Machine-learning estimates (not simulated directly).

ML-r2SCAN with HSE06 band edges run on Zr2SiO6 (space group P4_2/mnm, #136), N atom occupying an O lattice site (N_O), in the growth regime where the defect forms most readily (remark: further charges may be stable) finished: midgap formation energy = 1.62 eV
ML-r2SCAN+rVV10 run on Ga2Zn3Te4 (space group Pmm2, #25) finished: effective mass of holes = 0.33 m0
ML-r2SCAN with HSE06 band edges run on Nb3Pb on 3C-SiC(001) (remark: this method failed a lab check) finished: electron injection barrier = 0.37 eV
ML-r2SCAN+U and HSE06 run on TcTiO4 (space group P2_1/c, #14) finished: static k value = 52.2
ML-r2SCAN with HSE06 band edges run on CuGa2AsS2 (space group I-4m2), Sn on As's site (remark: further charges may be stable) finished: acceptor ionization energy (0/-) = 0.42 eV
ML-RPBE run on NbSn3 (space group I4/mmm), (112) surface finished: DFT-RPBE adsorption energy E_ads of H = -0.13 eV
ML-r2SCAN run on melt-quenched amorphous 59.8ZrO2·37.1TiO2·3.1Ta2O5 (remark: a learned potential made the glass) finished: static k value = 25.4
ML-r2SCAN run on Mg2Ca6N(311) surface (space group Fm-3m, #225) finished: work function = 2.93 eV
ML-r2SCAN+rVV10 run on melt-quenched amorphous Ge52Si22Te8Se18 (remark: a learned potential made the glass) finished: Young modulus = 61 GPa
ML-r2SCAN+rVV10 run on melt-quenched amorphous (In2O3)0.734(Ga2O3)0.101(SnO2)0.165 (remark: a learned potential made the glass) finished: Young modulus = 111 GPa
ML-HSEsol run on Bi3Ti3SmO12 (space group Pnma, #62) (remark: 4f levels left out) finished: predicted bandgap = 3.62 eV
ML-r2SCAN with HSE06's shift run on a-Si-Y-Al-O-N (cation ratio Si:Y:Al = 45:31:24, N/(N+O) = 0.05) (remark: a learned potential made the glass; this method failed a lab check) finished: predicted band gap energy by the Tauc method = 5.84 eV
ML-r2SCAN run on MoGe3 (space group P-6m2, #187) finished: bulk modulus = 120 GPa
ML-r2SCAN+rVV10 with HSE06 band edges run on IrSi(010) contact on WS2(0001) (remark: this method failed a lab check) finished: electron injection barrier = 0.69 eV
ML-HSE06 run on disodium oxide (Na2O) (space group P-6, #174) finished: predicted bandgap = 3.20 eV
ML-r2SCAN+rVV10 run on NaCl(100) on BiTi8O7(010) (remark: this method failed a lab check) finished: W_sep = 0.57 J m-2
ML-r2SCAN, from the Fermi surface run on ZnGa2Si (space group P4/mmm) finished: average Drude plasma frequency = 9.91 eV
ML-r2SCAN+rVV10 run on Pb2RhK4CsCl12 (space group Cc, #9) finished: average electron effective mass = 3.4 m0
ML-r2SCAN run on Hf2ThN2(0001) surface (space group R-3m, #166) finished: specific surface energy = 2.02 J m-2
ML-r2SCAN+rVV10 run on Sr9Sb4Te3 (space group Aem2, #39) finished: G = 22.0 GPa
ML-r2SCAN+U+rVV10 run on Al3OF11 (space group P1, #1) finished: effective mass of holes = 15.7 m0
ML-r2SCANh run on Ga2SrAs2O (space group R3m, #160) (remark: without LO-TO splitting) finished: highest Γ-point phonon frequency = 629 cm⁻¹
ML-r2SCAN run on Zn2PdPt (space group I4/mmm) finished: predicted bandgap = 0.00 eV
ML-r2SCAN+rVV10 run on Cu(111) coating on litharge-type PbO(001) (remark: this method failed a lab check) finished: W_sep = 0.74 J m-2
ML-HSE06 with spin–orbit coupling run on In0.8125Ga0.1875As0.5P0.5/In0.125Al0.8125Ga0.0625As on GaAs(001) (remark: this method failed a lab check) finished: CBO (In0.125Al0.8125Ga0.0625As − In0.8125Ga0.1875As0.5P0.5) = 0.54 eV
ML-RPBE run on Zn2Pt3Mg3(010) surface (space group Immm, #71) finished: DFT-RPBE adsorption energy E_ads of S = -1.28 eV
ML-r2SCAN run on Ga5Ag6Mg (space group C2/m, #12), neutral vacant Ag site (Va_Ag), μ_Ag at the Ag-rich limit finished: formation energy = 0.19 eV
ML-r2SCAN run on InIrTa (space group F-43m, #216) (remark: without LO-TO splitting) finished: highest Γ-point phonon frequency = 183 cm⁻¹
ML-r2SCAN, quasi-harmonic to first order run on NiFe53 (space group P6_3/mmc, #194) finished: average linear CTE at 300 K (r2SCAN) = 12.2 ×10⁻⁶ K⁻¹
ML-r2SCAN run on MoPd2Pt2 (space group C2/m) finished: bulk modulus = 251 GPa
ML-r2SCAN+rVV10 with HSE06 band edges run on Ru(11-20)/single-layer antimonene junction (remark: this method failed a lab check) finished: electron injection barrier = 1.01 eV
ML-r2SCAN+rVV10 run on Zn4Al6Be2Mg3Te18(11-1) surface (space group P2_1/c, #14) finished: specific surface energy = 0.47 J m-2